According to an ML model of a dielectric-dependent hybrid with spin–orbit coupling, the β-Al₀.₂₅In₀.₂₅Ga₁.₅O₃/β-Ga₀.₇₅Al₁.₂₅O₃ heterojunction, coherently strained to (001)-oriented β-Al₀.₂₅In₀.₂₅Ga₁.₅O₃ (remark: this method failed a lab check) has a VBO (β-Al₀.₂₅In₀.₂₅Ga₁.₅O₃ − β-Al₁.₂₅Ga₀.₇₅O₃) of 0.2 eV. At the ML model of a dielectric-dependent hybrid with spin–orbit coupling level, the BaTiO₃/Y₀.₅La₀.₅InO₃ heterojunction, coherently strained to (001)-oriented PbZr₀.₇₅Sn₀.₂₅O₃ (remark: this method failed a lab check) shows a VBO (BaTiO₃ − La₀.₅Y₀.₅InO₃) of 0.4 eV. At the ML model of a dielectric-dependent hybrid with spin–orbit coupling level, β-Al0.5Ga1.5O3/β-AlIn0.5Ga0.5O3 on β-Al0.75Ga1.25O3(001) (remark: this method failed a lab check) shows a VBO (β-Al₀.₅Ga₁.₅O₃ − β-AlIn₀.₅Ga₀.₅O₃) of -0.1 eV. At the ML model of a dielectric-dependent hybrid with spin–orbit coupling level, the β-AlGa₀.₇₅In₀.₂₅O₃/β-Al₁.₅In₀.₂₅Ga₀.₂₅O₃ heterojunction, coherently strained to (001)-oriented β-Al₀.₂₅In₀.₂₅Ga₁.₅O₃ (remark: this method failed a lab check) shows a VBO (β-AlIn₀.₂₅Ga₀.₇₅O₃ − β-Al₁.₅In₀.₂₅Ga₀.₂₅O₃) of 0.2 eV. At the ML model of a dielectric-dependent hybrid with spin–orbit coupling level, the Ba₀.₅Sr₀.₅Sn₀.₅Ge₀.₅O₃/Sr₀.₅Ba₀.₅TiO₃ heterojunction, coherently strained to (001)-oriented SrTiO₃ (remark: this method failed a lab check) shows a VBO (Ba₀.₅Sr₀.₅Sn₀.₅Ge₀.₅O₃ − Ba₀.₅Sr₀.₅TiO₃) of -0.5 eV. At the ML model of a dielectric-dependent hybrid with spin–orbit coupling level, the Bi₀.₅Y₀.₅InO₃/CaSnO₃ heterojunction, coherently strained to (001)-oriented LSAT (remark: this method failed a lab check) shows a VBO (Y₀.₅Bi₀.₅InO₃ − CaSnO₃) of 1.9 eV. According to an ML model of a dielectric-dependent hybrid with spin–orbit coupling, CaSnO3/NaSbO3 on LaGaO3(001) (remark: this method failed a lab check) has a VBO (CaSnO₃ − NaSbO₃) of 0.1 eV. According to an ML model of a dielectric-dependent hybrid with spin–orbit coupling, the KTaO₃/Ba₀.₅Pb₀.₅Sn₀.₂₅Ti₀.₇₅O₃ heterojunction, coherently strained to (001)-oriented AgTaO₃ (remark: this method failed a lab check) has a VBO (KTaO₃ − Ba₀.₅Pb₀.₅Sn₀.₂₅Ti₀.₇₅O₃) of -0.9 eV. At the ML model of a dielectric-dependent hybrid with spin–orbit coupling level, the Pb₀.₅Ca₀.₅GeO₃/Sr₀.₅Ba₀.₅TiO₃ heterojunction, coherently strained to (001)-oriented BiAl₀.₇₅Lu₀.₂₅O₃ (remark: this method failed a lab check) shows a VBO (Ca₀.₅Pb₀.₅GeO₃ − Ba₀.₅Sr₀.₅TiO₃) of 0.8 eV. At the ML model of a dielectric-dependent hybrid with spin–orbit coupling level, the β-Ga₀.₇₅Al₁.₂₅O₃/β-Ga₁.₅In₀.₅O₃ heterojunction, coherently strained to (001)-oriented β-Ga₂O₃ (remark: this method failed a lab check) shows a VBO (β-Al₁.₂₅Ga₀.₇₅O₃ − β-In₀.₅Ga₁.₅O₃) of -0.3 eV. At the ML model of a dielectric-dependent hybrid with spin–orbit coupling level, LaAl0.5Y0.5O3/SrTiO3 on BiGa0.75Sc0.25O3(001) (remark: this method failed a lab check) shows a VBO (LaAl₀.₅Y₀.₅O₃ − SrTiO₃) of -0.3 eV. According to an ML model of a dielectric-dependent hybrid with spin–orbit coupling, the β-AlGaO₃/β-In₀.₅Al₀.₅GaO₃ heterojunction, coherently strained to (2̄01)-oriented β-AlIn₀.₅Ga₀.₅O₃ (remark: this method failed a lab check) has a VBO (β-AlGaO₃ − β-Al₀.₅In₀.₅GaO₃) of -0.5 eV. At the ML model of a dielectric-dependent hybrid with spin–orbit coupling level, BiScO3/KTa0.25Nb0.75O3 on SrZrO3(001) (remark: this method failed a lab check) shows a VBO (BiScO₃ − KTa₀.₂₅Nb₀.₇₅O₃) of 0.3 eV. At the ML model of a dielectric-dependent hybrid with spin–orbit coupling level, the Pb₀.₅Sr₀.₅SnO₃/BiGaO₃ heterojunction, coherently strained to (001)-oriented CaTi₀.₇₅Ge₀.₂₅O₃ (remark: this method failed a lab check) shows a VBO (Sr₀.₅Pb₀.₅SnO₃ − BiGaO₃) of -0.3 eV. At the ML model of a dielectric-dependent hybrid with spin–orbit coupling level, the SrZrO₃/BiY₀.₅Al₀.₅O₃ heterojunction, coherently strained to (001)-oriented BaSn₀.₅Ti₀.₅O₃ (remark: this method failed a lab check) shows a VBO (SrZrO₃ − BiAl₀.₅Y₀.₅O₃) of -1.0 eV. According to an ML model of a dielectric-dependent hybrid with spin–orbit coupling, the β-In₁.₅Al₀.₅O₃/β-Al₀.₇₅In₀.₅Ga₀.₇₅O₃ heterojunction, coherently strained to (2̄01)-oriented β-Al₀.₅Ga₁.₅O₃ (remark: this method failed a lab check) has a VBO (β-Al₀.₅In₁.₅O₃ − β-Al₀.₇₅In₀.₅Ga₀.₇₅O₃) of 0.4 eV. According to an ML model of a dielectric-dependent hybrid with spin–orbit coupling, the BaTi₀.₇₅Zr₀.₂₅O₃/PbSnO₃ heterojunction, coherently strained to (001)-oriented BaZrO₃ (remark: this method failed a lab check) has a VBO (BaZr₀.₂₅Ti₀.₇₅O₃ − PbSnO₃) of -0.2 eV. At the ML model of a dielectric-dependent hybrid with spin–orbit coupling level, the Ag₀.₅K₀.₅NbO₃/NaSbO₃ heterojunction, coherently strained to (001)-oriented Ba₀.₅Sr₀.₅Zr₀.₅Ti₀.₅O₃ (remark: this method failed a lab check) shows a VBO (K₀.₅Ag₀.₅NbO₃ − NaSbO₃) of 0.8 eV. According to an ML model of a dielectric-dependent hybrid with spin–orbit coupling, the β-Al₀.₂₅In₀.₅Ga₁.₂₅O₃/β-Ga₀.₅Al₁.₅O₃ heterojunction, coherently strained to (001)-oriented β-Al₀.₅In₀.₅GaO₃ (remark: this method failed a lab check) has a VBO (β-Al₀.₂₅In₀.₅Ga₁.₂₅O₃ − β-Al₁.₅Ga₀.₅O₃) of 0.4 eV. At the ML model of a dielectric-dependent hybrid with spin–orbit coupling level, the LaSc₀.₅Al₀.₅O₃/KNbO₃ heterojunction, coherently strained to (001)-oriented SrSnO₃ (remark: this method failed a lab check) shows a VBO (LaAl₀.₅Sc₀.₅O₃ − KNbO₃) of -0.2 eV. At the ML model of a dielectric-dependent hybrid with spin–orbit coupling level, the KNb₀.₇₅Ta₀.₂₅O₃/PbTi₀.₅Sn₀.₅O₃ heterojunction, coherently strained to (001)-oriented Sr₀.₅Pb₀.₅ZrO₃ (remark: this method failed a lab check) shows a VBO (KTa₀.₂₅Nb₀.₇₅O₃ − PbSn₀.₅Ti₀.₅O₃) of -0.4 eV. At the ML model of a dielectric-dependent hybrid with spin–orbit coupling level, the PbTi₀.₇₅Zr₀.₂₅O₃/LaScO₃ heterojunction, coherently strained to (001)-oriented BiAl₀.₂₅Sc₀.₇₅O₃ (remark: this method failed a lab check) shows a VBO (PbZr₀.₂₅Ti₀.₇₅O₃ − LaScO₃) of 1.0 eV. According to an ML model of a dielectric-dependent hybrid with spin–orbit coupling, Ba0.5Pb0.5Hf0.75Sn0.25O3/SrHfO3 on Sr0.5Pb0.5Hf0.75Ge0.25O3(001) (remark: this method failed a lab check) has a VBO (Ba₀.₅Pb₀.₅Hf₀.₇₅Sn₀.₂₅O₃ − SrHfO₃) of 0.8 eV. At the ML model of a dielectric-dependent hybrid with spin–orbit coupling level, the Ba₀.₅Ca₀.₅Hf₀.₂₅Sn₀.₇₅O₃/BaTi₀.₅Zr₀.₅O₃ heterojunction, coherently strained to (001)-oriented KTa₀.₅Nb₀.₅O₃ (remark: this method failed a lab check) shows a VBO (Ba₀.₅Ca₀.₅Hf₀.₂₅Sn₀.₇₅O₃ − BaZr₀.₅Ti₀.₅O₃) of -0.6 eV. At the ML model of a dielectric-dependent hybrid with spin–orbit coupling level, the BaTi₀.₂₅Hf₀.₇₅O₃/BaSnO₃ heterojunction, coherently strained to (001)-oriented NdScO₃ (remark: this method failed a lab check) shows a VBO (BaHf₀.₇₅Ti₀.₂₅O₃ − BaSnO₃) of 0.3 eV. According to an ML model of a dielectric-dependent hybrid with spin–orbit coupling, YLuO3/LaAl0.5Y0.5O3 on KNbO3(001) (remark: this method failed a lab check) has a VBO (YLuO₃ − LaAl₀.₅Y₀.₅O₃) of 0.3 eV. According to an ML model of a dielectric-dependent hybrid with spin–orbit coupling, the SrSnO₃/BaZrO₃ heterojunction, coherently strained to (001)-oriented SrTiO₃ (remark: this method failed a lab check) has a VBO (SrSnO₃ − BaZrO₃) of -0.4 eV. According to an ML model of a dielectric-dependent hybrid with spin–orbit coupling, the β-Ga₂O₃/β-In₀.₅Al₁.₅O₃ heterojunction, coherently strained to (2̄01)-oriented β-In₀.₂₅Ga₁.₇₅O₃ (remark: this method failed a lab check) has a VBO (β-Ga₂O₃ − β-Al₁.₅In₀.₅O₃) of 0.1 eV. At the ML model of a dielectric-dependent hybrid with spin–orbit coupling level, the AgTaO₃/Pb₀.₅Sr₀.₅TiO₃ heterojunction, coherently strained to (001)-oriented KNbO₃ (remark: this method failed a lab check) shows a VBO (AgTaO₃ − Sr₀.₅Pb₀.₅TiO₃) of -0.4 eV. At the ML model of a dielectric-dependent hybrid with spin–orbit coupling level, the β-Ga₁.₂₅Al₀.₇₅O₃/β-Al₀.₂₅In₀.₂₅Ga₁.₅O₃ heterojunction, coherently strained to (2̄01)-oriented β-Ga₂O₃ (remark: this method failed a lab check) shows a VBO (β-Al₀.₇₅Ga₁.₂₅O₃ − β-Al₀.₂₅In₀.₂₅Ga₁.₅O₃) of -0.2 eV. At the ML model of a dielectric-dependent hybrid with spin–orbit coupling level, Ba0.5Ca0.5TiO3/La0.5Y0.5Sc0.5In0.5O3 on SrZrO3(001) (remark: this method failed a lab check) shows a VBO (Ba₀.₅Ca₀.₅TiO₃ − La₀.₅Y₀.₅Sc₀.₅In₀.₅O₃) of 0.4 eV. At the ML model of a dielectric-dependent hybrid with spin–orbit coupling level, K0.5Ag0.5Nb0.5Sb0.5O3/SrHfO3 on LaGaO3(001) (remark: this method failed a lab check) shows a VBO (K₀.₅Ag₀.₅Nb₀.₅Sb₀.₅O₃ − SrHfO₃) of 0.4 eV.